Values estimated by a neural network for materials that may not exist (not simulated directly).

At the ML-r2SCAN+rVV10 level, Au1 Ga1 (Imm2, orthorhombic) shows a total density of states (TDOS) at E_F of 0.258 per eV per atom.

At the ML-r²SCAN level, B4Ni3Mg (Imm2) shows a total density of states (TDOS) at E_F of 0.374 per eV per atom.